Surrogate-model predictions (not simulated directly)

crystal  space group  functional  position of the strongest infrared absorption band [1/cm]
Bi4GeS7  Cm  ML-r²SCAN+rVV10 and r²SCAN  75
K2 P2 Pd1  No. 63  ML-r²SCAN+rVV10 and r²SCAN  384
Li4 Mo3 O22 Rb3 V3  No. 62  ML-r²SCAN  807
EuPtF7  P21  ML-r²SCAN and HSE06  569
Ag3 Na1 O4  No. 10  ML-r²SCAN+U and HSE06  499
Hf11 O24 Sr2  No. 1  ML-r²SCAN  322
F3 N1 O1  No. 19  ML-r²SCAN  1556
La3InAt4O4  C2/m  ML-r²SCAN  320
Br2 O3 Sb2 Zn1  No. 62  ML-r²SCAN+rVV10 and r²SCAN  522
As1 Ga2 In1 S3  No. 8  ML-r²SCAN+rVV10 and r²SCAN  306
As4 Ba6 F24 Ga4 Ru1  No. 2  ML-r²SCAN  374
SrLaCuSe2S  P-1  ML-r²SCAN+rVV10 and r²SCAN  188
Al1 Cu1 O3  No. 2  ML-r²SCAN+U and HSE06  599
F1 Mn2 Ni1 O10 Rb1  No. 149  ML-r²SCAN  803
YCr2MoO6  C2/c  ML-r²SCAN+U and HSE06  477
SrMgO2  Cmcm  ML-PBEsol+U  420
Ga1 O2  No. 2  ML-r²SCAN+rVV10 and r²SCAN  444
BaHfF6  P21/c  ML-r²SCAN  434
Sr4ThO2(O2)4  I4/m  ML-r²SCAN and HSE06  250
Cu9 H1 O13 Sm1 Ta3  No. 4  ML-r²SCAN  961
Cu1 Li1 O2 Sr1  No. 15  ML-PBEsol+U  520
CuO2F  C2/c  ML-r²SCAN+U and PBEsol+U  738
LaAg2O4  I41/a  ML-r²SCAN  463
Y2MnNiO6  P21/c  ML-r²SCAN+U and HSE06  453